Surrogate-model predictions (not simulated directly):

Crystal  Method  Electron barrier [eV]
fluorite-type PbF2 (111) covered by Al (111)  ML-r2SCAN+rVV10 with HSE06 band edges  1.66
Zr-terminated orthorhombic perovskite-type SrZrO3 (101) covered by Pt3Sn (111)  ML-r2SCAN+rVV10 with HSE06 band edges  2.62
M′-fergusonite-type YTaO4 (−111) covered by TiN (001)  ML-r2SCAN+rVV10 with HSE06 band edges  1.08
rock salt-type KBr (001) covered by Ag (111)  ML-r2SCAN+rVV10 with HSE06 band edges  2.42
Pb(111) on LiYF4(112) (scheelite structure)  ML-r2SCAN+rVV10 with HSE06 band edges  3.74
Sr-terminated orthorhombic perovskite-type SrHfO3 (101) covered by Ga (010)  ML-r2SCAN+rVV10 with HSE06 band edges  2.05
orthorhombic perovskite-type LaScO3 (100) covered by Cu3Au (111)  ML-r2SCAN+rVV10 with HSE06 band edges  2.62
In2O3 (110) (bixbyite type) covered by Tl (0001)  ML-r2SCAN+rVV10 with HSE06 band edges  -0.12
RuAl(110) on BaO-ended BaZrO3(001) (cubic perovskite structure)  ML-r2SCAN+rVV10 with HSE06 band edges  1.66
HfO2 (110) (polar orthorhombic hafnia type) covered by Re (0001)  ML-r2SCAN+rVV10 with HSE06 band edges  2.58
TiO2-terminated cubic perovskite-type BaTiO3 (001) covered by Pd (001)  ML-r2SCAN+rVV10 with HSE06 band edges  0.46
Pd(001) on ZnO(10−10) (wurtzite structure)  ML-r2SCAN+rVV10 with HSE06 band edges  0.63